# Predictions of a model fitted to DFT

EuRhAl4Si2 (P4/mmm) by ML-DFT-r2SCAN -> imaginary part of the interband dielectric function at 1.25 eV 24.9
RhTaGa2 (Cmcm) by ML-DFT-r2SCAN -> imaginary part of the interband dielectric function at 1.25 eV 27.7
BaCu2In3 (P6/mmm) by ML-DFT-r2SCAN -> imaginary part of the interband dielectric function at 1.25 eV 36.9
TaCuPtRh (P4/mmm) by ML-DFT-r2SCAN -> imaginary part of the interband dielectric function at 1.25 eV 21.0
Nb12Tl8Cu7Au (F222) by ML-DFT-r2SCAN -> imaginary part of the interband dielectric function at 1.25 eV 37.2
YPdAuZn (R3m) by ML-DFT-r2SCAN -> imaginary part of the interband dielectric function at 1.25 eV 18.5
FeIr2Si4 (I4/mmm) by ML-DFT-r2SCAN -> imaginary part of the interband dielectric function at 1.25 eV 20.2
Ti3OsIr (Cmmm) by ML-DFT-r2SCAN -> imaginary part of the interband dielectric function at 1.25 eV 27.6
Mn2CdSb3 (P-4m2) by ML-DFT-r2SCAN -> imaginary part of the interband dielectric function at 1.25 eV 27.9
La2MnBi3 (Pmm2) by ML-DFT-r2SCAN -> imaginary part of the interband dielectric function at 1.25 eV 20.5
Ca3Ag4Al5Si2 (P-3m1) by ML-DFT-r2SCAN -> imaginary part of the interband dielectric function at 1.25 eV 22.3
Ti3Rh2Hf (P-3m1) by ML-DFT-r2SCAN -> imaginary part of the interband dielectric function at 1.25 eV 41.2